Calculated results with some random noise added

Within approximate DFT-HSE06, Ti on Zr's site next to Y on Zr's site in monoclinic ZrO2 (P21/c) (remark: the host may rearrange around Ti_Zr–Y_Zr(+1)) is found to have a (+/0) defect level above the top of the valence band of 0.45 eV.
Within approximate DFT-HSE06, the Sr–F complex (Sr(Hf)–F(O)) in ordered Hf0.5Zr0.5O2 (Pc, monoclinic) (ordered mixed crystal) is found to have a (-/3-) defect level above the top of the valence band of 5.37 eV.
Within approximate DFT-HSE06, the Si–Ge complex (Si(Al)–Ge(Al)) in sapphire (aluminum oxide) is found to have a (2+/0) defect level above the top of the valence band of 5.26 eV.
Within approximate DFT-HSE06, C on O's site next to Sr on Hf's site in monoclinic HfO2 (P21/c) is found to have a (-/2-) defect level above the top of the valence band of 3.72 eV.
Within approximate DFT-HSE06, a defect pair of a vanadium substitutional on Si and a Ge substitutional on Si in 4H-silicon carbide is found to have a (0/-) defect level above the top of the valence band of 1.77 eV.
The N–F complex (N(O)–F(O)) in low quartz (silica) was studied in approximate DFT-HSE06 (remark: F_O–N_O(+1) has rearranged away from the named sites; F_O–N_O(0) has rearranged away from the named sites), where its (+/0) defect level above the top of the valence band equals 1.11 eV.